Machine-learning estimates, not calculations

[ML-estimated r2SCAN+rVV10] I4/mcm Mo5Ge3(110) on Fm-3m K2SnCl6(110) (remark: this method failed a lab check: work of separation): work of separation = 1.45 J/m²